Output of a DFT surrogate for possibly hypothetical materials (not first-principles results).

When intermetallic La3Sc7Cu2 [No. 166] is calculated with ML-r2SCAN, the total density of states (TDOS) at E_F is 1.0 per eV per atom.
We ran ML-r2SCAN on V_W× in lanthanum tungsten oxide (La2W3O12) [No. 60] (W-rich regime) and found that its change in net magnetic moment is 0.4 μB.
When intermetallic Y2Sc3Pt2 [No. 182] is calculated with ML-r2SCAN, the imaginary dielectric function ε_2 (interband only) at 1 eV is 29.
When strontium potassium fluoride (SrKF6) [No. 166] is calculated with ML-r2SCAN shifted to the HSE06 gap, the direct absorption onset at α = 10 μm⁻¹ is 3.2 eV.